- RuP4 (ruthenium tetraphosphide) in P21/c, neutral vacancy on the Ru sublattice (VRu), Ru-rich: ML-r2SCAN ΔEf 3.63 eV
- CsFeLiS2 (001) in P1, from the bulk band edges: ML-HSE06 ionization potential (IP) 2.53 eV
- PS10Ti2 (101) in P21212: ML-r2SCAN+rVV10 surface formation energy 0.21 J m-2
- In0.75Al0.25P/In0.5Al0.5As on GaAs(001): ML-HSE06 + SOC (remark: this method failed a lab check) CBO (second layer relative to the first layer) -0.08 eV
- FeLa2O4 (001) in Cmce, from the bulk band edges: ML-HSE06 ionization potential (IP) 4.22 eV
- Al12Fe11Ir2C8 in P21/m: ML-r2SCAN G 105 GPa
- In3S8Ti2 in Imm2, temperature: 300: ML-r2SCAN isotope-pure κph at T = 300 K, averaged over directions (BTE, r2SCAN) 2.12 W/(m K)
- ClLa2MgO5Y in P21/c: ML-HSE06 estimated VBM–CBM gap 5.65 eV
- Co3Pd5 in P4/mmm: ML-r2SCAN Drude plasma energy ħΩ_p 6.27 eV
- Be2In2Mg2O4SSe2 in P1: ML-r2SCAN+rVV10 electron band mass 0.31 m_e
- a-SiAlSrOx (Si:Al:Sr = 60:33:7): ML-r2SCAN (remark: a learned potential made the glass) ΔEf -3.01 eV per atom
- PdCu3/Ge(111) Schottky junction: ML-r2SCAN γ_int 0.39 J m-2
- Bi8CdGe7Se20 in P3m1, interstitial Se (Se_i): ML-r2SCAN with HSE06 band edges (remark: further charges may be stable) E(+1/0) - E_VBM 0.36 eV
- Ag2Cl2CuSe (10-10) in P63mc: ML-r2SCAN WF 5.92 eV
- AsKLi2S4 in P-1: ML-r2SCAN G 10.4 GPa
- MgTaTi (111) in P4/nmm: ML-RPBE CO adsorption energy using the revised PBE functional of Hammer, Hansen and Nørskov -2.37 eV
- Cs4Te5O17 in P-1, (10-1) surface: ML-r2SCAN surface formation energy 0.49 J m-2
- ScTaGaC in P-3m1, (0001) surface: ML-r2SCAN WF 4.34 eV
- BIr6 (001) in C2/c: ML-RPBE WF 5.33 eV
- GeS3Si in P-1: ML-r2SCAN+rVV10 G 10.9 GPa
- W in Pm-3n, dilute Sn solute: ML-r2SCAN solution energy referenced to the solute's elemental chemical potential 1.64 eV
- amorphous Ga54Si20Zn14P12 oxide: ML-r2SCAN+rVV10 (remark: a learned potential made the glass) energy of formation -2.24 eV per atom
- Li42Mg7Se30Zr in P-42m: ML-r2SCAN+rVV10 hole effective mass mh* 1.70 m_e
- β-Al1.5In0.5O3/β-In0.5Ga1.5O3 on β-Al0.5Ga1.5O3(010): an ML model of a dielectric-dependent hybrid + SOC (remark: this method failed a lab check) CBO (second layer relative to the first layer) -1.33 eV